Machine-learning estimates, not calculations

formula; space group; case; method; remark; result
ordered Hf0.5Zr0.5O2; Pc; iron incorporated on the hafnium sublattice adjacent to nitrogen incorporated on the oxygen sublattice, alloy in an ordered configuration; estimated hybrid DFT (HSE06); -; binding energy Eb (> 0 is attractive) for Fe_Hf[1+] + N_O[5+] ⇌ (Fe_Hf-N_O)[6+] 1.32 eV
wurtzite GaN; P63mc; Be on Ga's site next to Te on N's site; ML-predicted hybrid DFT (HSE06); shallow levels aren't counted; ε(1+/0) − Ev 0.81 eV
cubic GaAs; -; cobalt in an interstitial position adjacent to cobalt in an interstitial position; estimated hybrid DFT (HSE06); -; binding energy Eb (> 0 is attractive) for Co_i[1+] + Co_i[1+] + 2 e⁻ ⇌ (Co_i-Co_i)[0] -0.04 eV
WC-type tantalum nitride; -; N-vacancy-assisted migration of N-site Ag; ML-predicted DFT (r2SCAN); -; migration barrier 4.99 eV
diamond (C); -; nitrogen at a substitutional site adjacent to selenium at a substitutional site; estimated hybrid DFT (HSE06); -; binding energy Eb (> 0 is attractive) for EF = Ev + Eg/2 2.21 eV
m-HfO2; -; rhenium incorporated on the hafnium sublattice adjacent to zirconium incorporated on the hafnium sublattice; ML-estimated hybrid DFT (HSE06); -; binding energy Eb (> 0 is attractive) for Re_Hf[2-] + Zr_Hf[0] ⇌ (Re_Hf-Zr_Hf)[2-] 0.06 eV
Si; Fd-3m; migration of the tungsten interstitial, diamond-cubic, q = +1; ML-predicted DFT (r2SCAN); -; migration barrier 1.54 eV
alpha-Al2O3; -; silver incorporated on the aluminum sublattice adjacent to calcium incorporated on the aluminum sublattice; ML-hybrid DFT (HSE06); -; binding energy Eb (> 0 is attractive) for Ag_Al[2-] + Ca_Al[1-] ⇌ (Ag_Al-Ca_Al)[3-] -0.68 eV